{"compound": "In0.5625Al0.4375As–In0.4375Al0.3125Ga0.25As heterointerface on a (001) In0.8125Al0.1875As substrate", "method": "ML-HSE06+SOC", "remark": "this method failed a lab check", "conduction band offset E_c(In0.4375Al0.3125Ga0.25As) − E_c(In0.5625Al0.4375As) [eV]": -0.12}
{"compound": "In0.75Al0.25As0.8125P0.1875/InAs0.125P0.875 on In0.25Al0.75As(001)", "method": "ML-HSE06+SOC", "remark": "this method failed a lab check", "conduction band offset E_c(InAs0.125P0.875) − E_c(In0.75Al0.25As0.8125P0.1875) [eV]": -0.04}
{"compound": "Ge–In0.375Al0.625As0.5Sb0.5 heterointerface on a (001) In0.25Ga0.75As substrate", "method": "ML-HSE06+SOC", "remark": "this method failed a lab check", "conduction band offset E_c(In0.375Al0.625As0.5Sb0.5) − E_c(Ge) [eV]": 0.40}
{"compound": "InSb0.0625P0.9375–GaP heterointerface on a (110) AlAs0.25P0.75 substrate", "method": "ML-HSE06+SOC", "remark": "this method failed a lab check", "conduction band offset E_c(GaP) − E_c(InSb0.0625P0.9375) [eV]": 0.65}
{"compound": "Zn0.375Mg0.625Se–Cd0.25Mg0.75S0.625Se0.375 heterointerface on a (001) ZnTe substrate", "method": "ML-HSE06+SOC", "remark": "this method failed a lab check", "conduction band offset E_c(Cd0.25Mg0.75S0.625Se0.375) − E_c(Zn0.375Mg0.625Se) [eV]": -0.05}
{"compound": "In0.1875Al0.3125Ga0.5As–In0.25Al0.75As0.5Sb0.5 heterointerface on a (001) InP substrate", "method": "ML-HSE06+SOC", "remark": "this method failed a lab check", "conduction band offset E_c(In0.25Al0.75As0.5Sb0.5) − E_c(In0.1875Al0.3125Ga0.5As) [eV]": 0.55}
{"compound": "In0.1875Al0.5Ga0.3125P–In0.125Al0.0625Ga0.8125As0.4375P0.5625 heterointerface on a (110) GaAs substrate", "method": "ML-HSE06+SOC", "remark": "this method failed a lab check", "conduction band offset E_c(In0.125Al0.0625Ga0.8125As0.4375P0.5625) − E_c(In0.1875Al0.5Ga0.3125P) [eV]": 0.04}
{"compound": "Si0.28125Ge0.71875–GaAs0.75Sb0.25 heterointerface on a (110) AlAs substrate", "method": "ML-HSE06+SOC", "remark": "this method failed a lab check", "conduction band offset E_c(GaAs0.75Sb0.25) − E_c(Si0.28125Ge0.71875) [eV]": 0.09}
{"compound": "Al0.75Ga0.25As–AlP heterointerface on a (001) ZnSe substrate", "method": "ML-HSE06+SOC", "remark": "this method failed a lab check", "conduction band offset E_c(AlP) − E_c(Al0.75Ga0.25As) [eV]": -0.56}
{"compound": "GaP–In0.1875Al0.8125Sb heterointerface on a (001) AlAs0.375Sb0.625 substrate", "method": "ML-HSE06+SOC", "remark": "this method failed a lab check", "conduction band offset E_c(In0.1875Al0.8125Sb) − E_c(GaP) [eV]": 0.78}
{"compound": "In0.1875Ga0.8125As/Al0.375Ga0.625As0.75P0.25 on GaAs(001)", "method": "ML-HSE06+SOC", "remark": "this method failed a lab check", "conduction band offset E_c(Al0.375Ga0.625As0.75P0.25) − E_c(In0.1875Ga0.8125As) [eV]": 0.50}
{"compound": "Zn0.1875Cd0.8125Se–In0.1875Al0.3125Ga0.5Sb heterointerface on a (001) InAs substrate", "method": "ML-HSE06+SOC", "remark": "this method failed a lab check", "conduction band offset E_c(In0.1875Al0.3125Ga0.5Sb) − E_c(Zn0.1875Cd0.8125Se) [eV]": 0.89}
{"compound": "Hg0.25Zn0.75S0.5Te0.5–GaP0.5Sb0.5 heterointerface on a (001) GaAs substrate", "method": "ML-HSE06+SOC", "remark": "this method failed a lab check", "conduction band offset E_c(GaP0.5Sb0.5) − E_c(Hg0.25Zn0.75S0.5Te0.5) [eV]": 0.39}
{"compound": "Al0.9375Ga0.0625As0.5625P0.4375–In0.4375Ga0.5625P heterointerface on a (110) Ge substrate", "method": "ML-HSE06+SOC", "remark": "this method failed a lab check", "conduction band offset E_c(In0.4375Ga0.5625P) − E_c(Al0.9375Ga0.0625As0.5625P0.4375) [eV]": 0.15}
{"compound": "In0.8125Ga0.1875As–In0.5625Ga0.4375As0.9375Sb0.0625 heterointerface on a (001) AlAs0.55Sb0.45 substrate", "method": "ML-HSE06+SOC", "remark": "this method failed a lab check", "conduction band offset E_c(In0.5625Ga0.4375As0.9375Sb0.0625) − E_c(In0.8125Ga0.1875As) [eV]": 0.09}
{"compound": "In0.25Ga0.75As0.3125Sb0.6875–In0.75Al0.25As heterointerface on a (001) GaAs0.1875Sb0.8125 substrate", "method": "ML-HSE06+SOC", "remark": "this method failed a lab check", "conduction band offset E_c(In0.75Al0.25As) − E_c(In0.25Ga0.75As0.3125Sb0.6875) [eV]": -0.22}